MgZrIrIn (space group F-43m), Ge_In center, optimal growth conditions for forming the defect by ML-r²SCAN with HSE06 band edges (remark: further charges may be stable) => defect formation energy of the 0 charge state for E_F at the valence band edge 1.49 eV
K3LiMo6Se8 (space group P-1) by ML-r²SCAN+rVV10 => lattice vibrational free energy at 600 K -158 meV per atom